Surrogate-model predictions

surrogate r2SCAN run on ZrN (Fm-3m), Ru migration by the vacancy mechanism, rock-salt, on Zr's site, paired with a vacancy of Zr finished: migration barrier = 3.74 eV
ML-predicted r2SCAN run on corundum aluminum(III) oxide (No. 167), diffusion of aluminum-site strontium via aluminum vacancies, q = -4 finished: migration barrier = 2.85 eV
ML-predicted HSE06 run on HfO2 (P21/c), N migration by the interstitial mechanism, monoclinic, charge -3 finished: migration barrier = 2.31 eV
ML-estimated HSE06 run on SiC (P63mc), As migration by the vacancy mechanism, 4H, on C's site, paired with a vacancy of C, charge +1 finished: migration barrier = 4.89 eV
ML-estimated HSE06 run on GaAs (F-43m), O migration by the interstitial mechanism, zinc-blende, charge 0 finished: migration barrier = 2.08 eV
ML-predicted HSE06 run on C (Fd-3m), As migration by the vacancy mechanism, diamond-cubic, on C's site, paired with a vacancy of C, charge +2 finished: migration barrier = 9.12 eV
surrogate r2SCAN run on cuprite red copper oxide (No. 224), interstitial nitrogen (N_i) diffusion, q = +1 finished: migration barrier = 0.99 eV
surrogate r2SCAN run on hexagonal boron nitride (No. 194), interstitial bismuth (Bi_i) diffusion, q = +2 finished: migration barrier = 0.5 eV
ML-HSE06 run on bixbyite diindium trioxide (No. 206), interstitial nitrogen (N_i) diffusion, q = -1 finished: migration barrier = 1.96 eV
ML-HSE06 run on β-gallium sesquioxide (No. 12), interstitial helium (He_i) diffusion, q = 0 finished: migration barrier = 0.5 eV
ML-predicted HSE06 run on zinc blende gallium monophosphide (No. 216), interstitial bromine (Br_i) diffusion, q = +3 finished: migration barrier = 1.82 eV
estimated r2SCAN run on Ir (Fm-3m), Bi migration by the vacancy mechanism, fcc, on Ir's site, paired with a vacancy of Ir finished: migration barrier = 2.66 eV